wadeite-type HfO9Rb2Si3, Hf_Si center | ML-r2SCAN with HSE06 band edges (remark: further charges may be stable) | (0/−1) CTL above the VBM: 6.37 eV
triclinic KLi4NbO5 (P-1, No. 2), vanadium substituting for Nb | ML-r2SCAN with HSE06 band edges (remark: further charges may be stable) | (0/−1) CTL above the VBM: 3.76 eV
monoclinic AgBaCuGeS4 (C2, No. 5), Ba_Ge center | ML-r2SCAN+rVV10 with HSE06 band edges (remark: further charges may be stable) | (0/−1) CTL above the VBM: 0.19 eV
monoclinic BaN6 (P21/m, No. 11), W_N center | ML-r2SCAN with HSE06 band edges (remark: further charges may be stable) | (0/−1) CTL above the VBM: 3.31 eV
orthorhombic Ba2FeGaO5 (Imma, No. 74), K_Ba center | ML-DD-RSH-CAM (remark: further charges may be stable) | (0/−1) CTL above the VBM: 1.05 eV
SrPdO3 (P21/m), interstitial O | ML-DD-RSH-CAM (remark: further charges may be stable) | (0/−1) CTL above the VBM: 2.50 eV
alpha-HfO8W2, H_i center | ML-r2SCAN with HSE06 band edges (remark: further charges may be stable) | (0/−1) CTL above the VBM: 4.62 eV
InGaS3 (Cmc21), Sn on In's site | ML-HSE06 (remark: further charges may be stable) | (0/−1) CTL above the VBM: 2.14 eV
triclinic C11H9BrN2O2 (P-1, No. 2), F_O center | ML-r2SCAN+rVV10 with HSE06 band edges (remark: further charges may be stable) | (0/−1) CTL above the VBM: 2.89 eV
W7MoSe16 (P-6m2), Ni on W's site | ML-r2SCAN+rVV10 with HSE06 band edges (remark: further charges may be stable) | (0/−1) CTL above the VBM: 0.74 eV
monoclinic O3PtTe (P21/m, No. 11), N_O center | ML-r2SCAN+rVV10 with HSE06 band edges (remark: further charges may be stable) | (0/−1) CTL above the VBM: 0.83 eV
triclinic Nb2S9 (P-1, No. 2), P_S center | ML-r2SCAN+rVV10 with HSE06 band edges (remark: further charges may be stable) | (0/−1) CTL above the VBM: 0.74 eV
MgSc2O4 (P21/c), Sc on Mg's site | ML-HSE06 (remark: further charges may be stable) | (0/−1) CTL above the VBM: 5.29 eV
monoclinic Ba2O4Ti (P21/c, No. 14), Al_Ti center | ML-r2SCAN with HSE06 band edges (remark: further charges may be stable) | (0/−1) CTL above the VBM: 1.35 eV
BiCuW2O8 (P-1), N on O's site | ML-DD-RSH-CAM (remark: further charges may be stable) | (0/−1) CTL above the VBM: 1.54 eV
monoclinic HfO2 (P21/c, No. 14), Al_Hf center | ML-r2SCAN with HSE06 band edges (remark: further charges may be stable) | (0/−1) CTL above the VBM: 1.03 eV
c-BN, Mg_B center | ML-HSE06 (remark: further charges may be stable) | (0/−1) CTL above the VBM: 0.62 eV
orthorhombic CdCsHoTe3 (Cmcm, No. 63), Li_Cd center | ML-HSE06 (remark: further charges may be stable; 4f levels left out) | (0/−1) CTL above the VBM: 0.07 eV
HfCl3O6 (R-3), Cl vacancy | ML-HSE06 (remark: further charges may be stable) | (0/−1) CTL above the VBM: 2.02 eV
tetragonal Al2MgN4Si (I-42m, No. 121), Li_Mg center | ML-HSE06 (remark: further charges may be stable) | (0/−1) CTL above the VBM: 1.05 eV
rhombohedral CsLuTe2 (R-3m, No. 166), Te_Cs center | ML-r2SCAN+rVV10 with HSE06 band edges (remark: further charges may be stable) | (0/−1) CTL above the VBM: 0.75 eV
hexagonal Ge3N4 (P63/m, No. 176), In_Ge center | ML-HSE06 (remark: further charges may be stable) | (0/−1) CTL above the VBM: 0.73 eV
monoclinic K3Lu4O25Ru2Sb3Si3 (P21/m, No. 11), Sn_Sb center | ML-r2SCAN with HSE06 band edges (remark: further charges may be stable) | (0/−1) CTL above the VBM: 1.12 eV
hexagonal AlLa3S7Zn (P63, No. 173), Co_Zn center | ML-HSE06 (remark: further charges may be stable) | (0/−1) CTL above the VBM: 2.25 eV